{"compound": "NiTh₃N₂", "space_group": "Cmcm, orthorhombic", "method": "ML-r2SCAN", "formation energy [eV/atom]": -1.2}
{"compound": "Al4Sb2Te2Se", "space_group": "Cc", "method": "ML-r2SCAN+rVV10, without spin-orbit coupling, averaged at 300 K, over all directions", "mean hole mass [mₑ]": 0.6}
{"compound": "V₂Mn₃As₃", "space_group": "C2/m, monoclinic", "system": "(111) face", "method": "ML-r2SCAN", "surface energy [J/m2]": 1.0}
{"compound": "amorphous SiO₂/HfO₂ stack with an oxide layer whose cations are 50% molybdenum and 50% neodymium", "method": "ML-r2SCAN", "remark": "a learned potential made the glass; this method failed a lab check; the HfO2 is largely crystalline", "threshold shift [V]": -0.37}
{"compound": "amorphous Co72B25Zr3", "method": "ML-r2SCAN", "remark": "a learned potential made the glass", "formation energy [eV/atom]": 0.0}
{"compound": "CoSi₂ (111)/single-layer HfS₂ contact", "method": "ML-r2SCAN+rVV10 with HSE06 band edges", "remark": "this method failed a lab check", "electron barrier [eV]": 0.4}
{"compound": "MgBe₁₃Al₃Si₃P₁₁", "space_group": "P2₁, monoclinic", "system": "at 300 K", "method": "ML-r2SCAN", "isotopically pure lattice thermal conductivity [W/(m K)]": 9}
{"compound": "TaMnPt₆", "space_group": "P4/mmm, tetragonal", "system": "(113) face", "method": "ML-r2SCAN", "work function [eV]": 5.1}